Predictions of a model fitted to DFT for known or invented materials (not calculations).

Task: estimate the ML-DFT-r2SCAN result for Ca2La2Y3 in P-4m2.
Answer: ε″ (interband, 1 eV) 36.2

Q: What does ML-DFT-r2SCAN give for VIn3Re2Au6O3 in I4/m?
A: The ε″ (interband, 1 eV) is 29.8.

Q: What does ML-DFT-r2SCAN give for Th2Si3S in Cmcm?
A: The ε″ (interband, 1 eV) is 21.9.

Q: What does ML-DFT-r2SCAN give for Lu2V3Ge4 in Cmce?
A: The ε″ (interband, 1 eV) is 29.0.

Q: What does ML-r2SCAN+rVV10 give for Dy6Zn13Hg3Au8 in P63/mmc?
A: The ε″ (interband, 1 eV) is 47.0.

Q: What does ML-DFT-r2SCAN give for Zn12FeAg4Ir in C2/m?
A: The ε″ (interband, 1 eV) is 50.5.

Q: What does ML-DFT-r2SCAN give for La2IrRh in P21/m?
A: The ε″ (interband, 1 eV) is 34.0.

Q: What does ML-DFT-r2SCAN give for Ce3V4Ga3Cu4 in C2/m?
A: The ε″ (interband, 1 eV) is 38.4.

Q: What does ML-r2SCAN+rVV10 give for Ca3Zr6V3NiSb12 in I4/mmm?
A: The ε″ (interband, 1 eV) is 21.2.

Task: estimate the ML-DFT-r2SCAN result for NiRh2Te2 in Ibam.
Answer: ε″ (interband, 1 eV) 41.8

Q: What does ML-DFT-r2SCAN give for SrCu2GeP in P1?
A: The ε″ (interband, 1 eV) is 15.0.

Q: What does ML-DFT-r2SCAN give for DyMnSi in Pnma?
A: The ε″ (interband, 1 eV) is 24.5.

Task: estimate the ML-DFT-r2SCAN result for Ti6NiPt in I4/mmm.
Answer: ε″ (interband, 1 eV) 47.4

Q: What does ML-DFT-r2SCAN give for La2NiTi7 in P-4m2?
A: The ε″ (interband, 1 eV) is 49.3.

Task: estimate the ML-DFT-r2SCAN result for ScCoGa3 in Pnma.
Answer: ε″ (interband, 1 eV) 32.6

Task: estimate the ML-DFT-r2SCAN result for NbNiCuGa in P21212.
Answer: ε″ (interband, 1 eV) 31.8